ML estimates for known or invented materials (not first-principles results).

Calculations on Cu1 Ga2 Ta1 Y2 (space group P6̄m2) with ML-r2SCAN meta-GGA yield a hyperbolic bandwidth of 0.000 eV.